Estimated by a model fitted to DFT

Calculations on Cd (0001) grown on Pt2B (10-10) with ML-r²SCAN+rVV10 yield a work of separation of 2.06 J/m².